Estimates for ideal, clean interfaces

When a film of hexagonal Tc(10-11) on cubic CuCl(110) is calculated with ML-predicted r²SCAN+rVV10 (remark: this method failed a lab check: work of separation), the W<sub>sep</sub> is 2.15 J m⁻².
When a film of tetragonal CuGaTe<sub>2</sub>(110) on rhombohedral Sr<sub>2</sub>NBr(10-14) is calculated with ML-predicted r²SCAN+rVV10, the W<sub>sep</sub> is 0.68 J m⁻².
We ran ML-predicted r²SCAN+rVV10 on a film of Ni(111) on B-terminated W<sub>2</sub>B(001) (remark: this method has passed no lab check, and failed one on pairs that react) and found that its W<sub>sep</sub> is 4.66 J m⁻².
When a film of tetragonal AgAlTe<sub>2</sub>(110) on cubic ScNiSb(110) is calculated with ML-predicted r²SCAN+rVV10, the W<sub>sep</sub> is 1.61 J m⁻².
When a film of hexagonal Sc<sub>5</sub>Si<sub>3</sub>(10-10) on cubic Co<sub>2</sub>FeAl(110) is calculated with ML-predicted r²SCAN+rVV10, the W<sub>sep</sub> is 3.82 J m⁻².
When a film of tetragonal TiAl(101) on tetragonal NdOCl(001) is calculated with ML-predicted r²SCAN+rVV10 (remark: this method failed a lab check: work of separation), the W<sub>sep</sub> is 0.51 J m⁻².
We ran ML-predicted r²SCAN+rVV10 on a film of cubic TaC(100) on tetragonal YPO<sub>4</sub>(110) (remark: this method failed a lab check: work of separation) and found that its W<sub>sep</sub> is 0.79 J m⁻².
We ran ML-predicted r²SCAN+rVV10 on a film of cubic TmTl(111) on hexagonal K<sub>3</sub>Sb(0001) (remark: this method failed a lab check: work of separation) and found that its W<sub>sep</sub> is 0.7 J m⁻².
When a film of cubic Al(111) on hexagonal CuS(0001) is calculated with ML-predicted r²SCAN+rVV10, the W<sub>sep</sub> is 1.57 J m⁻².
We ran ML-predicted r²SCAN+rVV10 on a film of TiSi<sub>2</sub>(010) (Fddd) on cubic VTc(110) and found that its W<sub>sep</sub> is 4.26 J m⁻².
We ran ML-predicted r²SCAN+rVV10 on a film of hexagonal MoP(10-11) on rhombohedral KPrS<sub>2</sub>(10-14) (remark: this method failed a lab check: work of separation) and found that its W<sub>sep</sub> is 1.23 J m⁻².
When a film of tetragonal TiAlN<sub>2</sub>(001) [rock salt (100)] on rhombohedral PtCoO<sub>2</sub>(0001) is calculated with ML-predicted r²SCAN+rVV10, the W<sub>sep</sub> is 4.96 J m⁻².
We ran ML-predicted r²SCAN+rVV10 on a film of trigonal Ta<sub>2</sub>N(10-10) on cubic LiBr(100) (remark: this method failed a lab check: work of separation) and found that its W<sub>sep</sub> is 0.8 J m⁻².
When a film of Pt(001) on C-terminated Ti<sub>3</sub>AlC(001) is calculated with ML-predicted r²SCAN+rVV10 (remark: this method has passed no lab check, and failed one on pairs that react), the W<sub>sep</sub> is 4.78 J m⁻².
When a film of tetragonal CuAu(110) on cubic KTaO<sub>3</sub>(100) is calculated with ML-predicted r²SCAN+rVV10 (remark: this method failed a lab check: work of separation), the W<sub>sep</sub> is 0.53 J m⁻².
We ran ML-predicted r²SCAN+rVV10 on P63/mmc InSe(0001) on F-43m BeTe(110) and found that its W<sub>sep</sub> is 0.16 J m⁻².
We ran ML-predicted r²SCAN+rVV10 on a film of orthorhombic ZnCl<sub>2</sub>(100) on cubic Rb<sub>2</sub>PbCl<sub>6</sub>(111) and found that its W<sub>sep</sub> is 0.44 J m⁻².
When Fm-3m SrO(100) on P63mc CdS(10-10) is calculated with ML-predicted r²SCAN+rVV10, the W<sub>sep</sub> is 0.73 J m⁻².
We ran ML-predicted r²SCAN+rVV10 on a film of hexagonal AuSn(0001) on cubic TbHg(110) and found that its W<sub>sep</sub> is 2.42 J m⁻².
We ran ML-predicted r²SCAN+rVV10 on I4/mmm ZrAl3(001) on P63/mmc Be(0001) and found that its W<sub>sep</sub> is 2.64 J m⁻².
We ran ML-predicted r²SCAN+rVV10 on a film of orthorhombic NiGe(101) on cubic Nb(111) and found that its W<sub>sep</sub> is 4.09 J m⁻².
When a film of rhombohedral Ba<sub>3</sub>As<sub>2</sub>O<sub>8</sub>(0001) on orthorhombic BaBr<sub>2</sub>(001) is calculated with ML-predicted r²SCAN+rVV10, the W<sub>sep</sub> is 0.42 J m⁻².
When a film of orthorhombic NiGe(001) on cubic VN(100) is calculated with ML-predicted r²SCAN+rVV10, the W<sub>sep</sub> is 1.42 J m⁻².
We ran ML-predicted r²SCAN+rVV10 on a film of cubic CaF<sub>2</sub>(110) on cubic HgF<sub>2</sub>(110) and found that its W<sub>sep</sub> is 1.39 J m⁻².
We ran ML-predicted r²SCAN+rVV10 on a film of cubic Ba<sub>3</sub>SnO(100) on hexagonal ZnO(11-20) (remark: this method failed a lab check: work of separation) and found that its W<sub>sep</sub> is 1.71 J m⁻².
When a film of Zr(0001) on CaWO<sub>4</sub>(001) is calculated with ML-predicted r²SCAN+rVV10 (remark: this method failed a lab check: a work of adhesion's change between two substrates), the W<sub>sep</sub> is 2.16 J m⁻².
We ran ML-predicted r²SCAN+rVV10 on a film of monoclinic TiO(20-1) on cubic LaSb(100) and found that its W<sub>sep</sub> is 1.16 J m⁻².
We ran ML-predicted r²SCAN+rVV10 on a film of monoclinic Hf<sub>2</sub>Te(001) on hexagonal Ti<sub>5</sub>Si<sub>3</sub>(10-10) and found that its W<sub>sep</sub> is 2.56 J m⁻².
When Fd-3m ZrMo2(111) on Pnma SrCaSn(100) is calculated with ML-predicted r²SCAN+rVV10 (remark: this method failed a lab check: work of separation), the W<sub>sep</sub> is 1.92 J m⁻².
We ran ML-predicted r²SCAN+rVV10 on Fm-3m VN(100) on Pm-3m YPd3(110) and found that its W<sub>sep</sub> is 2.26 J m⁻².
We ran ML-predicted r²SCAN+rVV10 on a film of orthorhombic BaSiN<sub>2</sub>(010) on cubic SrN<sub>2</sub>O<sub>6</sub>(110) and found that its W<sub>sep</sub> is 0.54 J m⁻².
We ran ML-predicted r²SCAN+rVV10 on a film of tetragonal RuO<sub>2</sub>(100) on cubic Li<sub>3</sub>Sb(111) (remark: this method failed a lab check: work of separation) and found that its W<sub>sep</sub> is 1.63 J m⁻².